# Learned estimates of DFT results for materials that may not exist (not simulated directly)

[ML-r2SCAN+rVV10 with HSE06 band edges] P-3m1 SrMg2Sb2(0001)/P6_3mc CdS(0001)A junction: electron barrier from the substrate into the film = 0.56 eV
[ML-r2SCAN+rVV10 with HSE06 band edges] I-43d Sc4C3(100)/I4/mmm Ba2SnO4(001) junction: electron barrier from the substrate into the film = 0.63 eV
[ML-r2SCAN+rVV10 with HSE06 band edges] I-4 ZnAl2Se4(001)/C2/m Al2O3(100) junction: electron barrier from the substrate into the film = -0.74 eV
[ML-r2SCAN+rVV10 with HSE06 band edges] Pnma GeS(100)/F-43m SiGe(110) junction: electron barrier from the substrate into the film = 0.08 eV
[ML-r2SCAN+rVV10 with HSE06 band edges] P-3m1 CaI2(0001)/R-3m MgB9N(10-11) junction: electron barrier from the substrate into the film = -0.12 eV
[ML-r2SCAN+rVV10 with HSE06 band edges] I-42d CuBSe2(110)/P4/nmm ThOTe(001) junction: electron barrier from the substrate into the film = 1.76 eV
[ML-r2SCAN+rVV10 with HSE06 band edges] Fm-3m YN(100) on P2/c InNbO4(010): electron barrier from the substrate into the film = -1.01 eV
[ML-r2SCAN+rVV10 with HSE06 band edges] R-3c MgCO3(10-14)/Pnma MoO3(100) junction: electron barrier from the substrate into the film = 5.06 eV
[ML-r2SCAN+rVV10 with HSE06 band edges] I-42d CdSnAs2(110)/P2_1/m PbTi3O7(100) junction: electron barrier from the substrate into the film = -1.40 eV
[ML-r2SCAN+rVV10 with HSE06 band edges] Fm-3m CdF2(110) on I-42d CuInS2(110): electron barrier from the substrate into the film = -0.04 eV
[ML-r2SCAN+rVV10 with HSE06 band edges] Pnma Cd2GeAs4(100)/R-3 ZnTiO3(0001) junction: electron barrier from the substrate into the film = -1.30 eV
[ML-r2SCAN+rVV10 with HSE06 band edges] Fm-3m LiBr(100) on P3221 SiO2(10-11), fit 3: electron barrier from the substrate into the film = 0.56 eV
[ML-r2SCAN+rVV10 with HSE06 band edges] I4/mmm Bi2O2Se(101)/F-43m GaAs(110) junction: electron barrier from the substrate into the film = -0.99 eV
[ML-r2SCAN+rVV10 with HSE06 band edges] P4/nmm NaMgAs(001)/F-43m ZnS(110) junction: electron barrier from the substrate into the film = 0.86 eV
[ML-r2SCAN+rVV10 with HSE06 band edges] P4/nmm Bi2OS2(001) on Fd-3m MgSc2S4(100), fit 2: electron barrier from the substrate into the film = -0.68 eV
[ML-r2SCAN+rVV10 with HSE06 band edges] Fm-3m BaF2(110)/Pnma LaYO3(100) junction, fit 2: electron barrier from the substrate into the film = -0.99 eV
[ML-r2SCAN+rVV10 with HSE06 band edges] R-3m MgB9N(0001) on P63/mmc Na3P(0001): electron barrier from the substrate into the film = 1.05 eV
[ML-r2SCAN+rVV10 with HSE06 band edges] Fm-3m Na2Se(111) on Fm-3m TbN(100), fit 2 (remark: 4f levels left out): electron barrier from the substrate into the film = 0.76 eV
[ML-r2SCAN+rVV10 with HSE06 band edges] F-43m SiGe(110)/I-42d CuPN2(101) junction: electron barrier from the substrate into the film = -1.11 eV
[ML-r2SCAN+rVV10 with HSE06 band edges] R-3m Sb2Te3(0001) on R-3m RbSmO2(0001) (remark: 4f levels left out): electron barrier from the substrate into the film = -4.44 eV
[ML-r2SCAN+rVV10 with HSE06 band edges] Cmc2_1 Zn2PN3(100)/F-43m InP(110) junction: electron barrier from the substrate into the film = 1.99 eV
[ML-r2SCAN+rVV10 with HSE06 band edges] I-42m Cu2HgSiTe4(110) on C2/c Nb2O5(100): electron barrier from the substrate into the film = 0.19 eV
[ML-r2SCAN+rVV10 with HSE06 band edges] P4_2/mnm MgTa2O6(100)/F-43m CdTe(100) junction: electron barrier from the substrate into the film = -0.25 eV
[ML-r2SCAN+rVV10 with HSE06 band edges] R3m RbIO3(11-20)/I-42d CuInSe2(110) junction: electron barrier from the substrate into the film = 0.46 eV